Values estimated by a neural network for real and hypothetical materials (not first-principles results)

ML-r2SCAN+rVV10 run on orthorhombic La₂NiH₂ (Cmce), (100) surface plane finished: surface energy σ = 0.90 J/m²
ML-HSE06 run on cubic Tl₂Ag₃Pd₂F₇ (Fm-3m) finished: estimated E_g = 2.31 eV